Machine-learning estimates, not calculations

Sr(0001)/YGa2(10-11) interface by ML-predicted r2SCAN+rVV10 → work of separation W_sep 1.61 J/m2
P6/mmm ScB2(10-11) on Fd-3m Pd13Te3(111) by ML-predicted r2SCAN+rVV10 → work of separation W_sep 3.58 J/m2